Machine-learning estimates for real and hypothetical materials:

Bi2Te3 monolayer on a PtTe electrode was studied in ML-r2SCAN+rVV10 with HSE06 band edges (remark: this method failed a lab check), where its n-SBH equals -0.3 eV.
SnSe2 monolayer on a Ta(111) electrode was studied in ML-r2SCAN+rVV10 with HSE06 band edges (remark: this method failed a lab check), where its n-SBH equals 0.4 eV.
PtTe2 monolayer on a Cd(0001) electrode was studied in ML-r2SCAN+rVV10 with HSE06 band edges (remark: this method failed a lab check), where its n-SBH equals 0.5 eV.
Within ML-r2SCAN+rVV10 with HSE06 band edges, InSe monolayer on a NbN(100) electrode (remark: this method failed a lab check) is found to have an n-SBH of 0.3 eV.
Within ML-r2SCAN+rVV10 with HSE06 band edges, GeS monolayer on a ZrSiS electrode (remark: this method failed a lab check) is found to have an n-SBH of 1.6 eV.
MoSi2N4 monolayer on a NbC(100) electrode was studied in ML-r2SCAN+rVV10 with HSE06 band edges (remark: this method failed a lab check), where its n-SBH equals 0.0 eV.
Within ML-r2SCAN+rVV10 with HSE06 band edges, PtTe2 monolayer on a PdBi2 electrode (remark: this method failed a lab check) is found to have an n-SBH of 0.5 eV.
BiOI monolayer on a PdTe2 electrode was studied in ML-r2SCAN+rVV10 with HSE06 band edges (remark: this method failed a lab check), where its n-SBH equals -0.1 eV.
monolayer BiOI on Cu3Au(111) was studied in ML-r2SCAN+rVV10 with HSE06 band edges (remark: this method failed a lab check), where its n-SBH equals -0.5 eV.
Within ML-r2SCAN+rVV10 with HSE06 band edges, WS2 monolayer on a HfN(100) electrode (remark: this method failed a lab check) is found to have an n-SBH of 0.3 eV.
Within ML-r2SCAN+rVV10 with HSE06 band edges, GeSe monolayer on an Ag(110) electrode (remark: this method failed a lab check) is found to have an n-SBH of 0.7 eV.
GaTe monolayer on a Pb(110) electrode was studied in ML-r2SCAN+rVV10 with HSE06 band edges (remark: this method failed a lab check), where its n-SBH equals 0.4 eV.